Within ML-r2SCAN meta-GGA, TaNi$_3$Ir$_4$ (Fmm2, orthorhombic) is found to have a shear modulus of 128 GPa.
Tm-site Fe in K$_2$Tm$_2$Se$_3$O (R$\bar{3}$m, rhombohedral) was studied in ML-r²SCAN with HSE06 band edges (remark: further charges may be stable; 4f levels left out), where its transition level above valence band (0/-1) equals 1.5 eV.
Within ML-r2SCAN meta-GGA, Na$_2$Li$_4$Hf$_3$Sc$_3$N$_9$ (P$\bar{4}$, tetragonal) (remark: without LO-TO splitting) is found to have a top optical phonon of 736 cm⁻¹.
Ta$_{14.6}$La$_{11.9}$Zr$_{5.3}$Y$_{1.3}$O$_{66.9}$ glass was studied in ML-r2SCAN meta-GGA (remark: a learned potential made the glass), where its static dielectric constant equals 22.